Estimated by a model fitted to DFT

Within ML-predicted HSE06, one F atom in an interstitial position and substitutional Ba on the Zr site on neighbouring sites in baddeleyite (ZrO2) is found to have a binding energy (positive if they attract) (Ba_Zr(0) + F_i(-1) → Ba_Zr–F_i(-1)) of 1.86 eV.
Mn in place of one Al atom beside substitutional Li on the Al sublattice in wurtzite AlN was studied in ML-HSE06, where its binding energy (positive if they attract) (Li_Al(-2) + Mn_Al(-1) → Li_Al–Mn_Al(-3)) equals -1.06 eV.
Mn at an interstitial site and a single Al atom replacing La on neighbouring sites in hexagonal La2O3 was studied in surrogate HSE06, where its binding energy of the pair in charge state +1 equals 0.88 eV.
Na substituting for Si directly beside one Cr atom in an interstitial position in diamond cubic Si (Fd-3m) was studied in estimated HSE06, where its binding energy for Na_Si(+1) + Cr_i(+1) → Na_Si–Cr_i(+2) equals 1.07 eV.
Within ML-estimated HSE06, Si on Ge's site next to Zn on Ge's site in germanium is found to have a binding energy of the pair in charge state -2 of -0.05 eV.
Within estimated HSE06, the Al_C substitutional defect as a nearest neighbour of the Ni interstitial in diamond is found to have a reaction energy gain for Al_C(-1) + Ni_i(0) → Al_C–Ni_i(-1) of 0.63 eV.
Within estimated HSE06, a single Ca atom replacing Ga and substitutional Si on the O site on neighbouring sites in β-Ga2O3 is found to have a binding energy evaluated at the conduction band's bottom of -1.01 eV.
Ba substituting for Ga next to a Na interstitial in InGaZnO4 (P2/m) (an ordered alloy) was studied in ML-estimated HSE06, where its binding energy for Ba_Ga(0) + Na_i(+1) → Ba_Ga–Na_i(+1) equals 0.3 eV.
A vacant Ga site beside the Ga vacancy in zinc-blende GaP was studied in estimated HSE06, where its binding energy of the complex formed via v_Ga(0) + v_Ga(0) → v_Ga–v_Ga(0) equals 1.09 eV.
Within ML-predicted HSE06, C substituting for O next to Te occupying one O site in bixbyite In2O3 is found to have an association energy for C_O(+6) + Te_O(+2) → C_O–Te_O(+8) of -2.01 eV.
A complex of substitutional S on the N site and one P atom in place of a host Ga atom at nearest-neighbour separation in hexagonal GaN was studied in ML-estimated HSE06, where its binding energy (positive if they attract) (between neutral defects) equals 0.91 eV.
Hafnium in place of one germanium atom beside gallium substituting for germanium in rutile GeO2 was studied in ML-estimated HSE06, where its charge-neutral pair binding energy equals 0.1 eV.
Within ML-estimated HSE06, Sc on Zn's site next to interstitial Fe in zinc-blende ZnSe is found to have a binding energy with the Fermi level at mid-gap of -0.24 eV.
Within ML-predicted HSE06, Sn on Al's site next to Y on Al's site in α-Al2O3 is found to have a charge-neutral pair binding energy of 0.13 eV.
A complex of Te at an O site and an extra, interstitial H atom in m-HfO2 was studied in ML-predicted HSE06, where its stabilization energy of the pair in Te_O(+6) + H_i(+1) → Te_O–H_i(+7) equals -0.95 eV.
O on C's site next to Sn on C's site in zinc-blende SiC was studied in estimated HSE06, where its neutral complex dissociation energy equals 1.32 eV.